Machine-learning estimates, not calculations

| compound | case | functional | result |
|---|---|---|---|
| La2O3 | interstitial Zr with charge 0, hexagonal | ML-predicted r2SCAN | rate-limiting migration barrier 1.14 eV |
| α-quartz SiO2 | Br_int^+1 | estimated HSE06 | activation energy for migration 0.65 eV |